Learned estimates of DFT results for materials that may not exist (not calculations)

When non-crystalline aluminum-cobalt-oxygen-hydrogen (66 at.% Al, 13 at.% Co, 7 at.% O and 14 at.% H, 2.135 g/cm3) is calculated with ML-r²SCAN with HSE06's shift (remark: a learned potential made the glass; this method failed a lab check), the refractive index at 633 nm is 2.98.